Approximate values: calculated results with some random noise added.

The approximate PBE0 prediction for the transition level above valence band (+1/0) of the Fe$_{\mathrm{Ga}}$–Cl$_{\mathrm{O}}$ center in monoclinic Ga$_2$O$_3$ is about 3.27 eV.
The approximate HSE06 prediction for the binding energy (positive if they attract) (between neutral defects) of the Mg$_{\mathrm{Hf}}$–F$_{\mathrm{O}}$ center in baddeleyite-type HfO$_2$ is 4.88 eV.
The approximate r2SCAN prediction for the free energy of segregation to grain boundaries of H in Cu at 850 K is about -0.22 eV.
In the case of S on Si's site next to interstitial Cl in diamond cubic Si (Fd-3m) (remark: the host may rearrange around S_Si–Cl_i(-1); at or just beyond a band edge in HSE06), the transition level above valence band (0/-1) from approximate HSE06 is about 0.8 eV.
If approximate r²SCAN+rVV10 with HSE06 band edges is used for a WSe$_2$/MoSe$_2$ heterobilayer (remark: this method failed a lab check: barrier for holes), the resulting hole barrier from the lower sheet into the upper is -0.9 eV.
With the approximate r²SCAN+rVV10 with HSE06 band edges functional, the valence offset (film less substrate) for cubic Lu$_2$O$_3$(110) covered by orthorhombic YAlO$_3$(100) works out to about -0.64 eV.
With exchange and correlation described by approximate r2SCAN, the lowest energy found relative to the nearest pair (charge -2, 4.27 Å apart) for the N$_{\mathrm{O}}$–Al$_{\mathrm{Ti}}$ center in anatase TiO$_2$ is -0.4 eV.
Approximate HSE06+SOC | the GaAs$_{0.9375}$P$_{0.0625}$/In$_{0.375}$Al$_{0.5625}$Ga$_{0.0625}$P heterojunction on GaP$_{0.6875}$Sb$_{0.3125}$(001) | hole barrier from the first layer into the second | about 0.7 eV
The approximate r2SCAN functional places the upper bound on the migration barrier (within the (0 1 0) plane) for B migration by the interstitial mechanism in HfZrO4 (Pc, ordered ferroelectric, charge +3) at about 1.39 eV.
Approximate HSE06 binding energy (positive if they attract) (C_O(+2) + Nb_Hf(+1) → C_O–Nb_Hf(+3)) for the Nb$_{\mathrm{Hf}}$–C$_{\mathrm{O}}$ center in m-HfO$_2$: about 0.62 eV.
The approximate r²SCAN+rVV10 with HSE06 band edges hole barrier for orthorhombic ZnSiN$_2$(010) covered by fcc Pb(110) (remark: this method failed a lab check: a barrier's change between two metals on one substrate) is about 2.5 eV.
Next is the O$_{\mathrm{i}}$–H$_{\mathrm{i}}$ center in sapphire (Al$_2$O$_3$), where approximate HSE06 puts the metastable transition level above valence band (0/-1) at 3.4 eV.
With exchange and correlation described by approximate r²SCAN+rVV10 with HSE06 band edges, the electron barrier from the lower sheet into the upper for GeS on MgPSe3 is about 0.5 eV.
